Among its properties, the dysprosium scandium zinc oxide DyScZnO$_4$ has an ML-estimated optical dielectric constant of 3.8. MgGeAs2 shows an ML-estimated electronic dielectric constant of around 10.